Surrogate-model predictions

bixbyite Sc2O3, vacancy-mediated Y_Sc (V_Sc partner) in charge state -3
functional: surrogate r2SCAN
migration barrier: 2.73 eV

BN, B-site La with an adjacent B vacancy in charge state -3, zinc-blende
functional: ML-estimated r2SCAN
long-range migration barrier: 4.01 eV